{"formula": "Li2Ag6Ti3GeO12", "sg": "P-1", "xc": "ML-r2SCAN+U", "bulk modulus [GPa]": 119}
{"formula": "YMgAu₂Nb₂", "sg": "P3̄m1, trigonal", "xc": "ML-r²SCAN", "bulk modulus [GPa]": 116}
{"formula": "Sc₈WNi₉", "sg": "I4/mmm, tetragonal", "xc": "ML-r²SCAN", "bulk modulus [GPa]": 125}
{"formula": "Hf₂Co₆B", "sg": "P4/mmm, tetragonal", "xc": "ML-r²SCAN", "bulk modulus [GPa]": 198}
{"formula": "Sb₂Te₃AsPt₆", "sg": "P4/m, tetragonal", "xc": "ML-r2SCAN+rVV10", "bulk modulus [GPa]": 112}
{"formula": "CeHfZrN₄", "sg": "P1, triclinic", "xc": "ML-r2SCAN+rVV10", "bulk modulus [GPa]": 201}
{"formula": "Ni2CuGe3", "sg": "Cmmm", "xc": "ML-r²SCAN", "bulk modulus [GPa]": 135}
{"formula": "Ca2Rh2Ag3", "sg": "C2/m", "xc": "ML-r²SCAN", "bulk modulus [GPa]": 81}
{"formula": "RbAcF₄", "sg": "Cm, monoclinic", "xc": "ML-r²SCAN", "bulk modulus [GPa]": 50.3}
{"formula": "Au₃GaO₄", "sg": "Cmmm, orthorhombic", "xc": "ML-r²SCAN", "bulk modulus [GPa]": 149}
{"formula": "Rb₂BaBi₃O₉", "sg": "P3̄m1, trigonal", "xc": "ML-r2SCAN+rVV10", "bulk modulus [GPa]": 128}
{"formula": "LiTlGe₇", "sg": "P4̄3m, cubic", "xc": "ML-r²SCAN", "bulk modulus [GPa]": 56}
{"formula": "CrP2", "sg": "C2/m", "xc": "ML-r²SCAN", "bulk modulus [GPa]": 171}
{"formula": "Mn₂Rh₉Bi", "sg": "P4/mmm, tetragonal", "xc": "ML-r²SCAN", "bulk modulus [GPa]": 205}
{"formula": "YBe₃N₃", "sg": "Pm3̄n, cubic", "xc": "ML-r²SCAN", "bulk modulus [GPa]": 202}
{"formula": "Tl₈In₄FeBi₂S₁₂", "sg": "P4/nmm, tetragonal", "xc": "ML-r²SCAN", "bulk modulus [GPa]": 37.7}